Surrogate-model predictions for known or invented materials (not calculations):

Within ML-DFT-r2SCAN, P₂Se₃SiY₆ (space group C2/m) is found to have a SOC-corrected formation energy of -1.88 eV atom⁻¹. Within ML-DFT-r2SCAN, Zn9AuIn2 (space group P4/mmm) is found to have a width of the hyperbolic region of 0.000 eV. ScSrTi₂W (space group Pm) was studied in ML-DFT-r2SCAN, where its elastic constant C13 equals 36 GPa. Within ML-DFT-r2SCAN, Br₇F₇Pd₂Rh₂Zn₂ (space group P1̄) is found to have an energy of cohesion of 3.17 eV atom⁻¹.